Surrogate-model predictions

When a Si vacancy complexed with Sn on the C site in 4H-silicon carbide is calculated with surrogate HSE06, the binding energy E_b ((Sn_C-V_Si) (q = +1) formed from Sn_C (q = +1) + V_Si (q = 0), positive if bound) is 4.69 eV.
When W on the Hf site complexed with Ag on the Hf site in baddeleyite-type hafnia is calculated with estimated HSE06, the binding energy E_b ((Ag_Hf-W_Hf) (q = +1) formed from Ag_Hf (q = -1) + W_Hf (q = +2), positive if bound) is 0.75 eV.